Surrogate-model predictions for real and hypothetical materials (not first-principles results):

Crystal & Symmetry & Functional & Mean electron mass [m_e] \\
\hline
Rb2SrPuO5 & No. 71 & ML-r²SCAN & 7.3 \\